Values estimated by a neural network:

Compound, Symmetry, Theory, Estimated band gap [eV]
monoclinic HgSbAu₂S₆, No. 7, ML-r2SCAN+rVV10, 0.00
orthorhombic CoZn₂In, No. 63, ML-r2SCAN, 0.00
orthorhombic ordered V₅Ge₁.₅Si₁.₅, No. 42, ML-r2SCAN, 0.00
triclinic C₃₄H₂₈As₆O₂, No. 2, ML-r2SCAN+rVV10, 2.38